Properties predicted by machine learning for possibly hypothetical materials (not first-principles results)

[ML-r2SCAN] CaB₅O₇F₃ in Cmc2₁, orthorhombic, absolute temperature 300 K: κ_L (isotopically pure) = 1.95 W/m-K
[ML-r²SCAN+rVV10] ordered ZnTe₀.₈₇₅Se₀.₁₂₅ in F4̄3m, cubic, temperature: 300: isotopically pure average lattice thermal conductivity at 300 K (r2SCAN, BTE) = 13.2 W/m-K
[ML-r²SCAN+rVV10] Cd₂MgS₃ in Imm2, orthorhombic: isotopically pure average lattice thermal conductivity at 300 K (r2SCAN, BTE) = 8.4 W/m-K
[ML-r2SCAN] ordered AlInSe₂.₂₅S₀.₇₅ in P4mm, tetragonal, temperature: 300: isotopically pure average lattice thermal conductivity at 300 K (r2SCAN, BTE) = 1.80 W/m-K
[ML-r2SCAN] Zn₂TiMgHf₂N₆ in Pna2₁, orthorhombic, absolute temperature 300 K: κ_L (isotopically pure) = 12.5 W/m-K
[ML-r²SCAN+rVV10] GaSc₂Na₃Se₆ in C2, monoclinic: isotopically pure average lattice thermal conductivity at 300 K (r2SCAN, BTE) = 1.53 W/m-K
[ML-r2SCAN] CrBa₂SiO₇ in P1̄, triclinic, absolute temperature 300 K: κ_L (isotopically pure) = 1.07 W/m-K
[ML-r2SCAN] lithium niobate in R3c, rhombohedral, absolute temperature 300 K: κ_L (isotopically pure) = 5.0 W/m-K